Approximate values: calculated results with some random noise added.

For the CBO (CdBr<sub>2</sub> relative to HfS<sub>2</sub>) for CdBr2 on HfS2, the approximate r²SCAN+rVV10 with HSE06 band edges value is about 1.60 eV.
Property: CBO (Mo<sub>0.25</sub>W<sub>0.75</sub>Te<sub>2</sub> relative to In<sub>2</sub>Se<sub>3</sub>-oct); system: monolayer Mo<sub>0.25</sub>W<sub>0.75</sub>Te<sub>2</sub> stacked on monolayer In2Se3-oct (remark: unreliable, as it has next to no gap); approximate r²SCAN+rVV10 with HSE06 band edges value: 1.55 eV.
Estimated CBO (WTe<sub>2</sub> relative to MoSe<sub>2</sub>) for monolayer WTe<sub>2</sub> stacked on monolayer MoSe<sub>2</sub> (approximate r²SCAN+rVV10 with HSE06 band edges): 0.55 eV.
The approximate r²SCAN+rVV10 with HSE06 band edges CBO (BiOCl relative to GeBi<sub>2</sub>Te<sub>4</sub>) for BiOCl on GeBi2Te4 is -0.10 eV.
The entry for monolayer Mo<sub>0.25</sub>W<sub>0.75</sub>Se<sub>2</sub> stacked on monolayer WTeS records the approximate r²SCAN+rVV10 with HSE06 band edges CBO (Mo<sub>0.25</sub>W<sub>0.75</sub>Se<sub>2</sub> relative to WTeS) as about 0.84 eV.
Approximate r²SCAN+rVV10 with HSE06 band edges predicts the CBO (BiClTe relative to GeBi<sub>2</sub>Te<sub>4</sub>) for BiClTe on GeBi2Te4 to be about 0.4 eV.
With approximate r²SCAN+rVV10 with HSE06 band edges, the CBO (HfNCl relative to BiITe) for monolayer HfNCl stacked on monolayer BiITe is about 1.02 eV.
Estimated CBO (SnSb<sub>2</sub>Te<sub>4</sub> relative to PbI<sub>2</sub>) for monolayer SnSb<sub>2</sub>Te<sub>4</sub> stacked on monolayer PbI<sub>2</sub> (approximate r²SCAN+rVV10 with HSE06 band edges): -0.4 eV.
